Estimates, from a fitted model

For each compound: ML-estimated elastic modulus [GPa]; ML-estimated bulk modulus [GPa]; ML-estimated thermal conductivity [W/(m K)]
Ti2B2C3N: 450 253 34.3
samarium strontium indium oxide (Sm2SrIn2O7): 170 150 2.12
intermetallic YAl6.7Fe5.3: 200 125 12.5
intermetallic CeCr2: 70 83 9.0
titanium ruthenium antimonide (TiRuSb): 130 143 11.7
Er2Ge2S7: 65 53 1.58
RbH6NO7: 19 16.9 0.91
Ca3.75Ge0.25N0.95 (I4/mcm): 46 36.8 20.2